Properties predicted by machine learning for materials that may not exist (not simulated directly)

Compound	Space group	System	Method	Remark	Result
β-(AlxGa1−x)2O3 (x = 0.375)/β-Al0.25In0.25Ga1.5O3 heterostructure, coherently strained to (−201)-oriented β-Al0.5In0.25Ga1.25O3	-	-	an ML model of a dielectric-dependent hybrid + SOC	this method failed a lab check	hole barrier from the first layer into the second -0.19 eV
HfIr3 on BeTe(001)	-	-	ML-DFT-r2SCAN	-	interface energy 1.02 J/m²
NiTeO3	Pnma, no. 62	(001) facet	ML-r2SCAN+U	-	ionization energy 5.91 eV
Tb13Co6Pt13	P6/mmm, no. 191	-	ML-DFT-r2SCAN	-	shear modulus 44.7 GPa
Rb6ZnTe4	P42/nmc, no. 137	-	ML-DFT-r2SCAN	-	bulk modulus 13.9 GPa
a-SiBMgOxNy (Si:B:Mg = 69:20:11, O:N = 74:26)	-	-	ML-r2SCAN+rVV10	a learned potential made the glass	formation energy -2.33 eV/atom
Sr2LaTaO6	Fm-3m, no. 225	-	ML-DFT-r2SCAN	-	electron effective mass 0.73 electron masses
Os/BP(001) interface	-	-	ML-DFT-r2SCAN	-	interface energy 2.15 J/m²
film of tetragonal CuAl2(211) on MoSi2-type OsAl2(101), fit 3	-	-	ML-r2SCAN+rVV10	this method failed a lab check	work of separation 3.00 J/m²
AlCrCuAu	Amm2, no. 38	(010) facet	ML-DFT-r2SCAN	-	work function 4.61 eV
amorphous Ga44Se39As17	-	-	ML-r2SCAN+D3	a learned potential made the glass	formation energy -0.52 eV/atom
CaBr2	Fd-3m, no. 227	(100) facet	ML-DFT-r2SCAN	-	ionization energy 7.17 eV
ordered Ga0.25Al0.75Sb	P-43m, no. 215	Cr_Ga	ML-DD-RSH-CAM	further charges may be stable	transition level above valence band (0/-1) 0.46 eV
Al2NP	P-4m2, no. 115	Ce_Al, in the growth limit that most favours this defect	ML-r2SCAN with HSE06 band edges	further charges may be stable	formation energy with Fermi level in mid gap 2.48 eV
Pr3RuI3	P21/m	-	ML-r2SCAN+rVV10	-	shear modulus 15.5 GPa
Ca2Mg2HfN4	C2/m	-	ML-DFT-r2SCAN	-	electron effective mass 0.46 electron masses